Estimates for ideal, clean interfaces

Formula & Functional & Remark & Work of separation [J/m²] \\
\hline
Mg(0001)/4H-structured SiC(11−20) stack & ML-r2SCAN+rVV10 & this method failed its lab check & 2.21 \\
V₂GaC(10-10)/TiO₂(110) [P4₂/mnm] & ML-r2SCAN+rVV10 & this method failed a lab check: work of separation & 1.45 \\
I4/mmm TiH2(101) on P42/mnm MnO2(101) & ML-r2SCAN+rVV10 & this method failed a lab check: work of separation & 2.89 \\
Pnma CaH2(001) on P-3m1 La2O3(0001) & ML-r2SCAN+rVV10 & - & 0.99 \\
AlGaN₂(010) [wurtzite (10-10)]/CaPtO₃(010) & ML-r2SCAN+rVV10 & - & 1.21 \\
Ti₅Si₃(0001)/Pt₂Ge(10-10) & ML-r2SCAN+rVV10 & - & 4.43 \\
NiSb(10-11)/Cu₃Au(100) & ML-r2SCAN+rVV10 & - & 2.81 \\
ScPt₃(100)/LiPd(10-10) & ML-r2SCAN+rVV10 & - & 3.49 \\
Co₂AlSi₂(0001)/NbIr(110) & ML-r2SCAN+rVV10 & - & 4.24 \\
NdPt₂(110)/LaCuO₃(11-20) & ML-r2SCAN+rVV10 & - & 4.25 \\
Au(001)/TaN-ended Ta₂N(11−21) stack & ML-r2SCAN+rVV10 & this method has passed no lab check, and failed one on pairs that react & 3.5 \\
CsBr(110)/rhombohedral LaAlO₃(10-14) & ML-r2SCAN+rVV10 & - & 0.49 \\